Surrogate-model predictions

{"compound": "monoclinic HfO2", "space_group": "P21/c", "system": "interstitial Cu next to interstitial F", "method": "estimated HSE06", "binding energy of the complex for Cuᵢ′ + Fᵢ′ ⇌ (Cuᵢ–Fᵢ)′′ (positive means attraction) [eV]": 0.22}
{"compound": "GaN", "system": "Nb dopant on a Ga site neighboring a Sn dopant on a Ga site (Nb_Ga–Sn_Ga)", "method": "ML-HSE06", "binding energy of the complex for Nb_Ga• + Sn_Ga• ⇌ (Nb_Ga–Sn_Ga)•• (positive means attraction) [eV]": -0.36}
{"compound": "3C-SiC", "space_group": "F-43m", "system": "vacancy of Si next to interstitial K", "method": "estimated HSE06", "binding energy of the complex for neutral pair from neutral constituents (positive means attraction) [eV]": 2.87}